amorphous Nb63Co37 oxynitride with 18% N by ML-r²SCAN+rVV10 (remark: a learned potential made the glass) → density (d) 5.02 g/cc
BiScO3/BaSn0.25Hf0.75O3 interface grown on KTaO3(001) by an ML model of a dielectric-dependent hybrid with spin–orbit coupling (remark: this method failed a lab check) → ΔEc (BaHf0.75Sn0.25O3 relative to BiScO3) 1.52 eV
Au(001) on a LiF(001) (rock salt structure) substrate by ML-r²SCAN+rVV10 with HSE06 band edges → barrier height ΦBn 6.55 eV
HfH2 on top of Ge(111) by ML-r²SCAN with HSE06 band edges (remark: this method failed a lab check) → barrier height ΦBn 0.49 eV